* Cu2CdSiSe2O2 (space group C2), Cu migration by the interstitial mechanism, charge: 1, path: the easiest: ML-HSE06 on a learned potential's paths migration barrier 0.11 eV
* tetragonal Pd$_{12}$ScSn$_3$ (space group P4/mmm): ML-DFT (r2SCAN) plasma frequency 2.70 eV
* monoclinic FGdO$_3$S (space group Pc), F vacancy: ML-hybrid DFT (HSE06) (remark: further charges may be stable) transition level above valence band (0/-1) 5.27 eV
* monoclinic As$_2$NiO (001) (space group P2$_1$/m): ML-DFT (r2SCAN) work function 5.04 eV